Estimates from a network trained on simulations for known or invented materials (not simulated directly).

We ran ML-r2SCAN+rVV10 on NdMg₂ (110)/HfO₂ (010) [Pbca] (remark: this method failed a lab check) and found that its separation work is 2.07 J/m2. We ran ML-r2SCAN+rVV10 on I4/mmm WSi2(101) on F-43m BP(110) (remark: this method failed a lab check) and found that its separation work is 2.36 J/m2. When Sr₃Sn₂O₇ (100)/Rb₂PtCl₆ (110) is calculated with ML-r2SCAN+rVV10 (remark: this method failed a lab check), the separation work is 0.30 J/m2. We ran ML-r2SCAN+rVV10 on BaHCl (001)/BeSiN₂ (010) (remark: this method failed a lab check) and found that its separation work is 0.61 J/m2. We ran ML-r2SCAN+rVV10 on P63/mmc Cr2AlC(0001) on R-3m TlSbTe2(10-14) (remark: this method failed a lab check) and found that its separation work is 2.76 J/m2. We ran ML-r2SCAN+rVV10 on ZnP₂ (001)/Ge (111), fit 3 (remark: this method failed a lab check) and found that its separation work is 1.08 J/m2. When P-3m1 SnS2(0001) on Pnma LaGaO3(110) is calculated with ML-r2SCAN+rVV10 (remark: this method failed a lab check), the separation work is 0.33 J/m2. When LiPb (101̄1)/NbO (110) is calculated with ML-r2SCAN+rVV10 (remark: this method failed a lab check), the separation work is 1.65 J/m2. When Ta₂Ni (211)/BaSi₂O₅ (100) is calculated with ML-r2SCAN+rVV10 (remark: this method failed a lab check), the separation work is 0.84 J/m2. When TiAl (101)/Si (110), fit 2 is calculated with ML-r2SCAN+rVV10 (remark: this method failed a lab check), the separation work is 3.01 J/m2. When Ama2 Sr2SnS4(010) on P-3m1 MgBr2(0001) is calculated with ML-r2SCAN+rVV10 (remark: this method failed a lab check), the separation work is 0.22 J/m2. When NaInSe₂ (101̄4)/PtCoO₂ (0001) is calculated with ML-r2SCAN+rVV10 (remark: this method failed a lab check), the separation work is 2.74 J/m2. We ran ML-r2SCAN+rVV10 on F-43m SiGe(110) on Cmcm Ca2Ta2O7(010) (remark: this method failed a lab check) and found that its separation work is 1.00 J/m2. When P63/mcm Sc5Si3(10-10) on P213 ZrOS(110) is calculated with ML-r2SCAN+rVV10 (remark: this method failed a lab check), the separation work is 2.18 J/m2. We ran ML-r2SCAN+rVV10 on GeSe (001)/SiC (110) [F4̄3m] (remark: this method failed a lab check) and found that its separation work is 1.55 J/m2. When YRh₂ (110)/BeO (112̄0) is calculated with ML-r2SCAN+rVV10 (remark: this method failed a lab check), the separation work is 1.22 J/m2.